- K2MgCdSb2 (100) (space group Pmc2_1, orthorhombic): ML-r2SCAN+rVV10 ionization potential (IP) 2.7 eV
- AgLa2I3 (001) (space group Pnma, orthorhombic): ML-r2SCAN ionization potential (IP) 3.8 eV
- Mg15Ti2Zn15O48 (011) (space group Pmmn, orthorhombic): ML-r2SCAN ionization potential (IP) 5.4 eV
- MgCoGeO4 (110) (space group Imma, orthorhombic): ML-r2SCAN ionization potential (IP) 4.6 eV
- aluminum antimonate (010) (space group Cmmm, orthorhombic): ML-PBEsol ionization potential (IP) 8.0 eV
- RaZnO2 (112) (space group I4/mcm, tetragonal): ML-r2SCAN ionization potential (IP) 3.8 eV
- LiPH2 (0001) (space group R-3m, rhombohedral): ML-r2SCAN+rVV10 ionization potential (IP) 4.2 eV
- LaTmS3 (space group P21/m), (100) surface: ML-r2SCAN+D4 (remark: 4f levels left out) ionization potential (IP) 6.1 eV
- Sc2NbCr3IO14 (20-3) (space group P-1, triclinic): ML-r2SCAN+rVV10 ionization potential (IP) 6.8 eV
- Sr2PtO3 (001) (space group Immm, orthorhombic): ML-r2SCAN ionization potential (IP) 2.5 eV
- barylite-1O (BaBe2Si2O7), (110) surface plane: ML-r2SCAN ionization potential (IP) 6.4 eV
- Gd3Y3Sc2GeO14 (space group P63/mmc), (10-10) surface: ML-r2SCAN ionization potential (IP) 5.7 eV
- RbSn (0001) (space group P6_3/mmc, hexagonal): ML-r2SCAN ionization potential (IP) 2.1 eV
- Ta3Tl4Te2As3O21 (001) (space group P-1, triclinic): ML-r2SCAN ionization potential (IP) 6.2 eV
- LaNbO4 (space group P21/c), (11-1) surface: ML-r2SCAN ionization potential (IP) 6.9 eV
- Cs2Mo5O16 (100) (space group C2/c, monoclinic): ML-r2SCAN ionization potential (IP) 6.9 eV
- RbLuMo2O8 (010) (space group P2/c, monoclinic): ML-r2SCAN ionization potential (IP) 6.2 eV
- MgZn4O5 (101) (space group C2/m, monoclinic): ML-r2SCAN ionization potential (IP) 5.2 eV
- Y4MgZnTe4O4 (-111) (space group P-1, triclinic): ML-r2SCAN+rVV10 ionization potential (IP) 4.7 eV
- CsCa2I5 (001) (space group I4/mcm, tetragonal): ML-r2SCAN+rVV10 ionization potential (IP) 5.3 eV
- AgCuO (011) (space group C2/m, monoclinic): ML-r2SCAN ionization potential (IP) 5.2 eV
- Ra2CuGaS4 (space group I-4), (100) surface: ML-r2SCAN ionization potential (IP) 4.4 eV
- BiInGa2S6 (331) (space group C2/c, monoclinic): ML-r2SCAN ionization potential (IP) 6.3 eV
- AlSn2C2N (010) (space group Pmn2_1, orthorhombic): ML-r2SCAN ionization potential (IP) 4.8 eV
- NiTiF6 (space group R-3), (01-12) surface: ML-r2SCAN ionization potential (IP) 8.7 eV
- BaAgInTe3 (001) (space group P2_1/m, monoclinic): ML-r2SCAN+rVV10 ionization potential (IP) 5.1 eV
- calcium manganite (001) (space group P-1, triclinic): ML-r2SCAN ionization potential (IP) 4.6 eV
- LaWO4 (space group P21/c), (010) surface: ML-r2SCAN+rVV10 ionization potential (IP) 4.0 eV
- Mn12As3NTe6 (space group Cm), (201) surface: ML-r2SCAN ionization potential (IP) 4.9 eV
- Sb5(AsO4)4 (11-1) (space group P-1, triclinic): ML-r2SCAN+U+rVV10 ionization potential (IP) 6.1 eV
- Sr2La2Y4Si2O15 (10-1) (space group P2_1/c, monoclinic): ML-r2SCAN ionization potential (IP) 5.3 eV
- Rb3Y3Ag3AsSe3O18 (space group P-1), (20-1) surface: ML-r2SCAN ionization potential (IP) 4.9 eV